Mg₄Ag₃Tl in No. 123 | ML-r2SCAN | real permittivity ε′ at 633 nm: -27
Ta3SnB2 in P63/mmc | ML-r2SCAN | real permittivity ε′ at 633 nm: 4
La₃Ti₂Au₃Al in No. 38 | ML-r2SCAN | real permittivity ε′ at 633 nm: -4
MnOsAl₄ in No. 13 | ML-r2SCAN | real permittivity ε′ at 633 nm: 9
Sc4AgInGa2 in P21/m | ML-r2SCAN | real permittivity ε′ at 633 nm: 0
Rb2Ag3Cl8 in P4/mmm | ML-r2SCAN+rVV10 | real permittivity ε′ at 633 nm: 0
NiSnAs in No. 31 | ML-r2SCAN | real permittivity ε′ at 633 nm: 6
Hf₄MnS in No. 12 | ML-r2SCAN | real permittivity ε′ at 633 nm: 5
V₂Rh in No. 140 | ML-r2SCAN | real permittivity ε′ at 633 nm: -3
Mg4Ga3SiAg4 in P4/n | ML-r2SCAN | real permittivity ε′ at 633 nm: -15
ordered Hf₀.₅Ti₀.₅W₂ in No. 216 | ML-r2SCAN | real permittivity ε′ at 633 nm: 9
MnAu₃Al in No. 63 | ML-r2SCAN | real permittivity ε′ at 633 nm: -8
YCl₃ZnAl in No. 10 | ML-r2SCAN | real permittivity ε′ at 633 nm: 4
Zn₂NiAu in No. 123 | ML-r2SCAN | real permittivity ε′ at 633 nm: -7
FeRh₂Zn in No. 225 | ML-r2SCAN | real permittivity ε′ at 633 nm: 6
Ba₈Pt₄Au in No. 44 | ML-r2SCAN | real permittivity ε′ at 633 nm: -3
Nd6Sb2N in C2/m | ML-r2SCAN | real permittivity ε′ at 633 nm: 2
Rh₇Y₄S₄ in No. 8 | ML-r2SCAN | real permittivity ε′ at 633 nm: 0
MgPdIn3 in P21/m | ML-r2SCAN | real permittivity ε′ at 633 nm: -22
Ba₆Mg₅Ag in No. 65 | ML-r2SCAN | real permittivity ε′ at 633 nm: 0
MnCu₆Zn in No. 12 | ML-r2SCAN | real permittivity ε′ at 633 nm: -11
V₄In₃Mo in No. 47 | ML-r2SCAN | real permittivity ε′ at 633 nm: 10
Ru₃Pt in No. 187 | ML-r2SCAN | real permittivity ε′ at 633 nm: -14
Sc₅Tc in No. 12 | ML-r2SCAN | real permittivity ε′ at 633 nm: 2
LiThTa₃MnNiO₁₀ in No. 187 | ML-r2SCAN | real permittivity ε′ at 633 nm: 5
Mg4Sc6Bi5Ir15 in Cmmm | ML-r2SCAN | real permittivity ε′ at 633 nm: -2
MgInAg₈Sn in No. 26 | ML-r2SCAN | real permittivity ε′ at 633 nm: -16
Sr₂Al₃Ge in No. 25 | ML-r2SCAN | real permittivity ε′ at 633 nm: 10
Ca₂YIn₉ in No. 123 | ML-r2SCAN | real permittivity ε′ at 633 nm: -27
HfAuAl in No. 74 | ML-r2SCAN | real permittivity ε′ at 633 nm: -2
Y₄GeSiS₂ in No. 119 | ML-r2SCAN | real permittivity ε′ at 633 nm: 5
BaGeAuBi₂ in No. 11 | ML-r2SCAN+rVV10 | real permittivity ε′ at 633 nm: 3